Learned estimates of DFT results for real and hypothetical materials (not simulated directly):

ML-optB86b-vdW gives Ti₃GeTe₂ (space group C2/m, No. 12) a formation energy of -0.7 eV/atom.